# Learned estimates of DFT results for materials that may not exist (not simulated directly)

ScAl<sub>3</sub>(100) (Pm-3m)/AlSb(110) (F-43m) interface by ML-r2SCAN+rVV10 with HSE06 band edges (remark: this method failed a lab check) → E<sub>c</sub> − E<sub>F</sub> at the interface 0.9 eV
crystalline HfTaC<sub>2</sub> on an a-ZrO<sub>2</sub> substrate by ML-r2SCAN meta-GGA (remark: a learned potential made the glass; this method failed a lab check) → Φ<sub>m</sub>,eff 3.8 eV
amorphous Mo72Co13W11Zr4 by ML-r2SCAN meta-GGA (remark: a learned potential made the glass) → dens. 10.7 g cm⁻³
amorphous Zn65W21Si7As7 oxide by ML-r2SCAN with HSE06's shift (remark: a learned potential made the glass; this method failed a lab check) → estimated Tauc gap energy E<sub>T</sub> 4.0 eV
Zn4TeO3 (R3m) by ML-HSE06 hybrid DFT → estimated VBM–CBM gap 0.1 eV
BaO(100) (Fm-3m)/MoTe<sub>2</sub>(0001) (P6<sub>3</sub>/mmc) heterojunction, fit 2 by ML-r2SCAN+rVV10 with HSE06 band edges → ΔE<sub>v</sub> (film relative to the substrate) 0.1 eV
Ca2GeO4 (Cmc21) by ML-r2SCAN0 (remark: without LO-TO splitting) → ω<sub>max</sub>(Γ) 769 cm-1
amorphous 62Ta<sub>2</sub>O<sub>5</sub>–38In<sub>2</sub>O<sub>3</sub> (mol%) by ML-r2SCAN meta-GGA (remark: a learned potential made the glass) → dielectric constant κ (static) 18
PbCaSr<sub>2</sub>Se<sub>4</sub> (P4/mmm, No. 123) by ML-r2SCAN and r2SCAN+rVV10 → high-frequency relative permittivity 6.9
V<sub>3</sub>Sb<sub>2</sub>S<sub>6</sub> (P6<sub>3</sub>/mcm, No. 193), neutral point defect Vac<sub>S</sub>, S-rich conditions by ML-r2SCAN meta-GGA → formation energy 2.7 eV
PuPaMg<sub>2</sub>O<sub>8</sub> (Cmmm, No. 65) by ML-r2SCAN meta-GGA → m<sub>h</sub>* 2.1 m₀
amorphous 30.6La<sub>2</sub>O<sub>3</sub>–61.1SiO<sub>2</sub>–8.3Ta<sub>2</sub>O<sub>5</sub> (mol%) by ML-r2SCAN meta-GGA (remark: a learned potential made the glass) → formation energy -3.3 eV/atom
Pnma Zr3N4(100) on Pnma Sr2Sn(100) by ML-r2SCAN+rVV10 (remark: this method failed a lab check) → work of separation 1.4 J m⁻²
amorphous P<sub>43</sub>S<sub>34</sub>Te<sub>23</sub> by ML-r2SCAN+rVV10 (remark: a learned potential made the glass) → modulus of elasticity 17 GPa
AlK<sub>3</sub>Sb<sub>2</sub> (P4<sub>2</sub>/mmc, No. 131) by ML-HSE06 hybrid DFT → estimated VBM–CBM gap 1.2 eV
Cd4TeS3 (P-43m), Cd and Te on each other's sites, charge: 0 by ML-r2SCAN+rVV10 → E<sub>f</sub> (close antisite pair) 4.4 eV
Ru3Tl on amorphous Al2O3 by ML-r2SCAN meta-GGA (remark: a learned potential made the glass; this method failed a lab check) → Φ<sub>m</sub>,eff 4.2 eV
a-SiO<sub>2</sub>/(P,Sc)O<sub>x</sub>/a-HfO<sub>2</sub> (P:Sc = 75:25 in the interlayer) by ML-r2SCAN meta-GGA (remark: a learned potential made the glass; this method failed a lab check; the HfO2 is largely crystalline) → V<sub>th</sub> shift -0.39 V
Al0.1875Ga0.8125As0.875P0.125/In0.125Al0.125Ga0.75As0.9375Sb0.0625 on AlAs0.4375P0.5625(001) by ML-HSE06 + SOC (remark: this method failed a lab check) → ΔE<sub>c</sub> (second layer relative to the first layer) -0.2 eV
amorphous 33.3In<sub>2</sub>O<sub>3</sub>–42.7SnO<sub>2</sub>–24ZnO (mol%) by ML-r2SCAN+rVV10 (remark: a learned potential made the glass) → dens. 6.6 g cm⁻³
(11-21)-oriented In<sub>3</sub>Au<sub>2</sub>PdY<sub>3</sub> surface (P-62m, No. 189) by ML-r2SCAN meta-GGA → vacuum work function 3.9 eV
1L PbI<sub>2</sub> supported on HfN(100) by ML-r2SCAN+rVV10 with HSE06 band edges (remark: this method failed a lab check) → E<sub>c</sub> − E<sub>F</sub> at the interface 0.5 eV
(100)-oriented Cu<sub>2</sub>O<sub>5</sub>S surface (C2/m, No. 12), from the bulk band edges by ML-HSE06 hybrid DFT → ionization potential 8.5 eV
Al<sub>40</sub>Fe<sub>15</sub>Zr (P1, No. 1) by ML-r2SCAN meta-GGA → compression modulus 117 GPa
InGaO3 (P-31m), (20-21) surface by ML-r2SCAN meta-GGA → ionization potential 6.6 eV
CsNa2Pu3P3W3O24 (C2) by ML-r2SCAN meta-GGA → m<sub>h</sub>* 18 m₀
amorphous C<sub>63</sub>Ca<sub>37</sub> (ρ = 2.356 g/cm³) by ML-r2SCAN+rVV10 (remark: a learned potential made the glass) → modulus of elasticity 88 GPa
C7H10N2O5 (P21) by ML-r2SCAN meta-GGA → formation enthalpy -0.5 eV/atom
Bi<sub>5</sub>Er<sub>2</sub>F<sub>21</sub> (P-1, No. 2) by ML-r2SCAN meta-GGA → formation enthalpy -3.1 eV/atom
Ce4MgAg2Au (R-3m) by ML-r2SCAN meta-GGA → elastic shear modulus 17 GPa
Si0.125Ge0.875/ZnSe on GaAs(110) by ML-HSE06 + SOC (remark: this method failed a lab check) → ΔE<sub>v</sub> (first layer relative to the second layer) 1.5 eV
Ba9Sn11O30 (P1) by ML-r2SCAN meta-GGA → high-frequency relative permittivity 4.6